Values estimated by a neural network for possibly hypothetical materials.

Q: What does ML-HSE06 give for an erbium-for-lithium substitution in DyLi₄S₈SbY₂ [Imma, No. 74] (remark: further charges may be stable; 4f levels left out)?
A: The acceptor ionization energy (−/0) is 2.41 eV.

Task: estimate the ML-HSE06 result for interstitial nitrogen in Hf₃N₅Y [Cm, No. 8] (remark: further charges may be stable).
Answer: acceptor ionization energy (−/0) 1.15 eV

Q: What does ML-DD-RSH-CAM give for a copper-site vacancy in Ca₂Cd₂CuP₃ [P6₃/mmc, No. 194] (remark: further charges may be stable)?
A: The acceptor ionization energy (−/0) is 0.00 eV.

Q: What does ML-HSE06 give for a nitrogen-for-tellurium substitution in Cs₂FeK₂Te₃ [P1̄, No. 2] (remark: further charges may be stable)?
A: The acceptor ionization energy (−/0) is 1.63 eV.

Q: What does ML-HSE06 give for N on S's site in SrLaLiSe2S [Cmcm] (remark: further charges may be stable)?
A: The acceptor ionization energy (−/0) is 0.87 eV.

Task: estimate the ML-HSE06 result for Ga on Te's site in YGaSbTe3 [P21] (remark: further charges may be stable).
Answer: acceptor ionization energy (−/0) 0.43 eV

Q: What does ML-DD-RSH-CAM give for a chlorine-for-oxygen substitution in I₂O₆S [C2/c, No. 15] (remark: further charges may be stable)?
A: The acceptor ionization energy (−/0) is 2.55 eV.

Q: What does ML-DD-RSH-CAM give for a silver-site vacancy in AgBiNiSe₄Zn [I4̄, No. 82] (remark: further charges may be stable)?
A: The acceptor ionization energy (−/0) is 0.04 eV.

Q: What does ML-HSE06 give for a nitrogen-for-phosphorus substitution in AsBePSi [Cc, No. 9] (remark: further charges may be stable)?
A: The acceptor ionization energy (−/0) is 1.75 eV.

Q: What does ML-HSE06 give for W on Nb's site in Sr2GaNbO6 [I4/m] (remark: further charges may be stable)?
A: The acceptor ionization energy (−/0) is 4.39 eV.

Task: estimate the ML-r2SCAN with HSE06 band edges result for Li on Zn's site in Mg4ZnO5 [Cmmm] (remark: further charges may be stable).
Answer: acceptor ionization energy (−/0) 0.75 eV

Task: estimate the ML-r2SCAN with HSE06 band edges result for selenium on the calcium site in CaO₃Se [R3̄, No. 148] (remark: further charges may be stable).
Answer: acceptor ionization energy (−/0) 3.98 eV

Task: estimate the ML-DD-RSH-CAM result for silver on a lattice site in Te [R3̄, No. 148] (remark: further charges may be stable).
Answer: acceptor ionization energy (−/0) 0.06 eV

Task: estimate the ML-r2SCAN+rVV10 with HSE06 band edges result for a gallium-for-germanium substitution in GeSe₂ [Fdd2, No. 43] (remark: further charges may be stable).
Answer: acceptor ionization energy (−/0) 0.69 eV

Q: What does ML-r2SCAN with HSE06 band edges give for a nitrogen-for-oxygen substitution in O₄ScTa [Pnc2, No. 30] (remark: further charges may be stable)?
A: The acceptor ionization energy (−/0) is 2.01 eV.

Task: estimate the ML-HSE06 result for a lithium-for-cadmium substitution in Cd₂O₃Zn [Imm2, No. 44] (remark: further charges may be stable).
Answer: acceptor ionization energy (−/0) 0.16 eV

Q: What does ML-HSE06 give for a lithium-for-strontium substitution in In₂O₅Sr₂ [C2/m, No. 12] (remark: further charges may be stable)?
A: The acceptor ionization energy (−/0) is 0.69 eV.

Q: What does ML-HSE06 give for interstitial carbon in CSn [R3m, No. 160] (remark: further charges may be stable)?
A: The acceptor ionization energy (−/0) is 1.33 eV.

Task: estimate the ML-r2SCAN with HSE06 band edges result for Ba on Li's site in Li2BaS2 [P-3m1] (remark: further charges may be stable).
Answer: acceptor ionization energy (−/0) 3.64 eV

Q: What does ML-DD-RSH-CAM give for a cadmium-for-tellurium substitution in CaCuSe₂TeY [Cmcm, No. 63] (remark: further charges may be stable)?
A: The acceptor ionization energy (−/0) is 1.49 eV.

Task: estimate the ML-DD-RSH-CAM result for Ti on Sr's site in SrMgCdP2 [P21/m] (remark: further charges may be stable).
Answer: acceptor ionization energy (−/0) 1.64 eV

Task: estimate the ML-DD-RSH-CAM result for Zr on La's site in LaMg3Bi3 [R-3] (remark: further charges may be stable).
Answer: acceptor ionization energy (−/0) 0.90 eV

Task: estimate the ML-HSE06 result for a cobalt-for-oxygen substitution in Ga₂O₆Sr₃ [I4/mmm, No. 139] (remark: further charges may be stable).
Answer: acceptor ionization energy (−/0) 2.83 eV

Q: What does ML-HSE06 give for a germanium-for-phosphorus substitution in CaIr₂P₂ [P3₂21, No. 154] (remark: further charges may be stable)?
A: The acceptor ionization energy (−/0) is 0.00 eV.

Task: estimate the ML-HSE06 result for a zinc-site vacancy in La₂MgS₅Zn [Cmc2₁, No. 36] (remark: further charges may be stable).
Answer: acceptor ionization energy (−/0) 0.76 eV

Task: estimate the ML-HSE06 result for N on S's site in Mg5Se4S [Immm] (remark: further charges may be stable).
Answer: acceptor ionization energy (−/0) 0.12 eV

Q: What does ML-HSE06 give for interstitial Se in CsHoZnSe3 [Cmcm] (remark: further charges may be stable; 4f levels left out)?
A: The acceptor ionization energy (−/0) is 2.10 eV.

Q: What does ML-r2SCAN with HSE06 band edges give for a palladium-site vacancy in Ba₃O₅Pd [P4/ncc, No. 130] (remark: further charges may be stable)?
A: The acceptor ionization energy (−/0) is 0.83 eV.

Task: estimate the ML-r2SCAN with HSE06 band edges result for a lithium-for-calcium substitution in CaCu₂O₂Se₂Sn [Pmn2₁, No. 31] (remark: further charges may be stable).
Answer: acceptor ionization energy (−/0) 0.10 eV

Task: estimate the ML-DD-RSH-CAM result for W on Ta's site in Ag3TaS4 [P-43m] (remark: further charges may be stable).
Answer: acceptor ionization energy (−/0) 2.83 eV

Q: What does ML-r2SCAN give for Sn on Al's site in AlN [P63mc] (remark: further charges may be stable)?
A: The acceptor ionization energy (−/0) is 4.45 eV.